Machine-learning estimates, not calculations

1. m-ZrO2, nearest-neighbour configuration of one Ba atom in place of a host Zr atom and Mo occupying one Zr site: estimated HSE06 (remark: shallow levels aren't counted) ε(-1/-2) measured down from the conduction band edge 1.5 eV
2. polar orthorhombic HfO2, Si on interstitial sites with charge +2: ML-r2SCAN rate-limiting migration barrier 1.62 eV
3. θ-Al2O3, Te_O-Y_Al complex: surrogate HSE06 defect-pair binding energy for Te_O(+3) + Y_Al(+1) → Te_O–Y_Al(+4) 1.11 eV
4. 3C-SiC, Cl on C's site next to Cl on C's site: ML-estimated HSE06 complex binding energy with E_F at the conduction band's bottom 0.45 eV
5. monoclinic Ga2O3, 1NN complex of a single B atom replacing Ga with one C atom in place of a host O atom: surrogate HSE06 (remark: shallow levels aren't counted) ε(0/-1) − E_V 3.86 eV
6. wurtzite AlN in P63mc, one Y atom in place of a host Al atom directly beside the Mn_Al substitutional defect: ML-estimated HSE06 binding energy (positive if they attract) (Mn_Al(+2) + Y_Al(0) → Mn_Al–Y_Al(+2)) 0.17 eV
7. wurtzite GaN in P63mc, Hf_Ga-In_Ga complex: estimated HSE06 binding energy (positive if they attract) (Hf_Ga(+1) + In_Ga(0) → Hf_Ga–In_Ga(+1)) 0.02 eV
8. wurtzite ZnO, P at an O site beside a Cl_O substitution: ML-predicted HSE06 binding energy at E_F = the valence band's top -0.89 eV
9. alpha-quartz SiO2 in P3221, F_O-K_Si complex: ML-estimated HSE06 (remark: shallow levels aren't counted) (+2/+1) level measured from the valence band maximum 0.37 eV
10. HfZrO4 in Pc, Al in place of one Zr atom next to a vacant Hf site, an ordered alloy: surrogate HSE06 neutral-state association energy 1.02 eV
11. β-Si3N4, nearest-neighbor pair of zirconium on the silicon site and oxygen in place of one nitrogen atom: estimated HSE06 (remark: shallow levels aren't counted) +1/-1 level relative to the VBM 3.73 eV
12. C in Fd-3m, C atom at an interstitial site next to a Mn_i interstitial: surrogate HSE06 binding energy in the neutral charge state 5.68 eV
13. rhombohedral LaAlO3, Li_La-Y_La complex: ML-HSE06 binding energy in the neutral charge state 0.2 eV
14. 2H-WSe2, P_Se-Si_Se pair: ML-predicted HSE06 binding energy of the -3 complex -0.5 eV
15. silicon, Cu at an interstitial site paired with P substituting for Si at nearest-neighbour distance: ML-estimated HSE06 stabilization energy of the pair in P_Si(+1) + Cu_i(0) + e⁻ → P_Si–Cu_i(0) 0.45 eV
16. GaSb in F-43m, interstitial C [-2], zinc-blende: estimated r2SCAN energy barrier for diffusion (excluding formation) 0.83 eV